Machine-learning estimates, not calculations

* β-Si3N4, Sn–vacancy complex (SnSi–VN): ML-hybrid DFT (HSE06) (remark: shallow levels aren't counted) transition level below conduction band (+3/+1) 5.64 eV
* hexagonal GaN, Be–Mn complex (Be_i–Mn_i): ML-hybrid DFT (HSE06) (remark: shallow levels aren't counted) transition level above valence band (+4/+3) 0.82 eV
* 4H-SiC (P63mc, no. 186), As–Mg complex (AsC–MgSi): estimated hybrid DFT (HSE06) (remark: shallow levels aren't counted) transition level above valence band (0/-1) 0.88 eV
* CdTe (F-43m), F migration by the vacancy mechanism, zinc-blende, on Te's site, paired with a vacancy of Te, charge +1: ML-DFT (r2SCAN) migration barrier 1.6 eV